In0.5625Ga0.4375As/Hg0.6875Mg0.3125S0.375Se0.625 on InP(001) by ML-HSE06 + spin-orbit coupling -> estimated band gap Eg of Hg0.6875Mg0.3125S0.375Se0.625 0.89 eV
interface of AlAs1−xSbx (x = 0.125) with InAs1−xPx (x = 0.625) grown on InAs0.6875P0.3125(001) by ML-HSE06 + spin-orbit coupling -> estimated band gap Eg of InAs0.375P0.625 0.84 eV
In0.6875Ga0.3125As0.8125Sb0.1875/AlAs0.0625Sb0.9375 on Al0.3125Ga0.6875Sb(001) by ML-HSE06 + spin-orbit coupling -> estimated band gap Eg of AlAs0.0625Sb0.9375 1.51 eV
interface of MgS1−xTex (x = 0.5625) with GaAs1−xSbx (x = 0.875) grown on AlP0.25Sb0.75(110) by ML-HSE06 + spin-orbit coupling -> estimated band gap Eg of GaAs0.125Sb0.875 0.611 eV
GaAs0.375P0.625/GaAs on In0.6875Al0.3125P(001) by ML-HSE06 + spin-orbit coupling -> estimated band gap Eg of GaAs 1.03 eV
interface of In0.8125Ga0.1875As0.4375P0.5625 with In0.6875Al0.125Ga0.1875As0.5P0.5 grown on InP(001) by ML-HSE06 + spin-orbit coupling -> estimated band gap Eg of In0.6875Al0.125Ga0.1875As0.5P0.5 1.16 eV
In0.125Ga0.875P/GaP on GaP(110) by ML-HSE06 + spin-orbit coupling -> estimated band gap Eg of GaP 2.24 eV
interface of Hg0.1875Zn0.625Cd0.1875S0.4375Se0.5625 with MgS1−xTex (x = 0.125) grown on InP(001) by ML-HSE06 + spin-orbit coupling -> estimated band gap Eg of MgS0.875Te0.125 3.38 eV
interface of In0.1875Al0.125Ga0.6875As0.75P0.25 with Al0.8125Ga0.1875As0.6875P0.3125 grown on GaAs0.625P0.375(001) by ML-HSE06 + spin-orbit coupling -> estimated band gap Eg of Al0.8125Ga0.1875As0.6875P0.3125 1.97 eV
interface of Si with Si0.6875Ge0.28125Sn0.03125 grown on Si0.21875Ge0.78125(110) by ML-HSE06 + spin-orbit coupling -> estimated band gap Eg of Si0.6875Ge0.28125Sn0.03125 0.92 eV
interface of AlP1−xSbx (x = 0.5625) with AlxGa1−xAs (x = 0.1875) grown on InP(001) by ML-HSE06 + spin-orbit coupling -> estimated band gap Eg of Al0.1875Ga0.8125As 0.89 eV
interface of InxAl1−xP (x = 0.3125) with Hg0.3125Zn0.6875S0.5625Se0.4375 grown on ZnSe(001) by ML-HSE06 + spin-orbit coupling -> estimated band gap Eg of Hg0.3125Zn0.6875S0.5625Se0.4375 1.69 eV
interface of InP with Al0.4375Ga0.5625As0.125Sb0.875 grown on InP0.75Sb0.25(001) by ML-HSE06 + spin-orbit coupling -> estimated band gap Eg of Al0.4375Ga0.5625As0.125Sb0.875 1.15 eV
interface of InxGa1−xAs (x = 0.375) with GaAs1−xSbx (x = 0.5625) grown on GaP(110) by ML-HSE06 + spin-orbit coupling -> estimated band gap Eg of GaAs0.4375Sb0.5625 0.479 eV
interface of In0.625Ga0.375P0.625Sb0.375 with GaAs1−xSbx (x = 0.625) grown on InP(001) by ML-HSE06 + spin-orbit coupling -> estimated band gap Eg of GaAs0.375Sb0.625 0.64 eV
In0.9375Ga0.0625P/In0.875Ga0.125P on InP0.9375Sb0.0625(110) by ML-HSE06 + spin-orbit coupling -> estimated band gap Eg of In0.875Ga0.125P 1.21 eV
In0.125Ga0.875P/Al0.3125Ga0.6875As0.25P0.75 on Ge(110) by ML-HSE06 + spin-orbit coupling -> estimated band gap Eg of Al0.3125Ga0.6875As0.25P0.75 1.91 eV
Si0.9375Sn0.0625/Si0.84375Ge0.15625 on Si(110) by ML-HSE06 + spin-orbit coupling -> estimated band gap Eg of Si0.84375Ge0.15625 0.96 eV
In0.9375Al0.0625As/GaAs0.25Sb0.75 on InP(001) by ML-HSE06 + spin-orbit coupling -> estimated band gap Eg of GaAs0.25Sb0.75 0.634 eV
interface of CdxMg1−xSe (x = 0.75) with In0.6875Ga0.3125As0.625Sb0.375 grown on GaSb(110) by ML-HSE06 + spin-orbit coupling -> estimated band gap Eg of In0.6875Ga0.3125As0.625Sb0.375 0.140 eV
In0.8125Ga0.1875As/AlP0.125Sb0.875 on InAs(001) by ML-HSE06 + spin-orbit coupling -> estimated band gap Eg of AlP0.125Sb0.875 1.40 eV
GaAs/Al0.625Ga0.375As0.1875P0.8125 on GaAs(001) by ML-HSE06 + spin-orbit coupling -> estimated band gap Eg of Al0.625Ga0.375As0.1875P0.8125 1.83 eV
interface of In0.25Al0.75As0.125P0.875 with AlxGa1−xP (x = 0.9375) grown on GaP0.875Sb0.125(001) by ML-HSE06 + spin-orbit coupling -> estimated band gap Eg of Al0.9375Ga0.0625P 2.11 eV
interface of In0.9375Al0.0625As0.875P0.125 with In0.25Al0.625Ga0.125As0.3125Sb0.6875 grown on InP(110) by ML-HSE06 + spin-orbit coupling -> estimated band gap Eg of In0.25Al0.625Ga0.125As0.3125Sb0.6875 1.03 eV